Machine-learning estimates, not calculations

LaH2 (111)/Ta5N6 (0001) interface / estimated r²SCAN+rVV10 / work per unit area to separate the interface into two free surfaces: 1.55 J/m2
Ag (110)/SrAgP (10-10) interface / estimated r²SCAN+rVV10 (remark: this method failed a lab check: work of separation) / work per unit area to separate the interface into two free surfaces: 1.31 J/m2
Au (110)/FeCo (110) interface / estimated r²SCAN+rVV10 / work per unit area to separate the interface into two free surfaces: 3.31 J/m2
CuSe2 (010)/PdHg (101) interface / estimated r²SCAN+rVV10 / work per unit area to separate the interface into two free surfaces: 1.15 J/m2
FePd (001)/Pd (111) interface / estimated r²SCAN+rVV10 / work per unit area to separate the interface into two free surfaces: 4.51 J/m2
Ag3Sn (001)/Mo5Ge3 (110) interface / estimated r²SCAN+rVV10 / work per unit area to separate the interface into two free surfaces: 2.45 J/m2
ScPd3 (100)/PbTe (100) interface / estimated r²SCAN+rVV10 (remark: this method failed a lab check: work of separation) / work per unit area to separate the interface into two free surfaces: 1.79 J/m2
P4/mmm FePt(100) on Pm-3m MgAu(110) / estimated r²SCAN+rVV10 / work per unit area to separate the interface into two free surfaces: 3.07 J/m2